Neural-network predictions for known or invented materials (not first-principles results).

At the ML-r2SCAN+rVV10 with HSE06 band edges level, a film of AlPO4(0001) (P3_121) on ThOS(001) (P4/nmm) shows a valence band offset E_v(AlPO4) − E_v(ThOS) of -2.21 eV.
At the ML-r2SCAN+rVV10 with HSE06 band edges level, Fm-3m NaCl(100) on P42/mnm TiO2(110) shows a valence band offset E_v(NaCl) − E_v(TiO2) of -0.05 eV.
At the ML-r2SCAN+rVV10 level, As2Te3(001) (C2/m) on a SnSe2(0001) (P-3m1) substrate (remark: this method failed a lab check) shows a work per unit area to separate the interface into two free surfaces of 0.27 J m-2.
At the ML-r2SCAN level, N4Cu3Ca (Pmm2, no. 25) shows a formation energy of -0.07 eV per atom.